Properties predicted by machine learning for known or invented materials:

1. intermetallic La2CoPdAl4 [Amm2]: ML-r2SCAN Drude plasma frequency 3.03 eV
2. BiPd2F8 [C2/m]: ML-r2SCAN+rVV10 Drude plasma frequency 1.93 eV